Machine-learning estimates, not calculations

- wurtzite ZnO, Hf on Zn's site next to interstitial Zn: ML-predicted HSE06 pair binding energy for a Fermi level at mid-gap -1.75 eV